Surrogate-model predictions

The W_Al-N_i pair in corundum (Al2O3) was studied in surrogate HSE06 (remark: shallow levels aren't counted), where its charge transition level (+5/+4) below the conduction band minimum equals 7.66 eV.

Within estimated HSE06, the nearest-neighbour configuration of the Cr interstitial and H at an interstitial site in monoclinic Ga2O3 (remark: shallow levels aren't counted) is found to have a transition level below conduction band (+4/+3) of 3.17 eV.

Within ML-HSE06, C on the Hf sublattice with the F_i defect as its nearest neighbour in m-HfO2 (remark: shallow levels aren't counted) is found to have a +1/0 thermodynamic level below the CBM of 4.87 eV.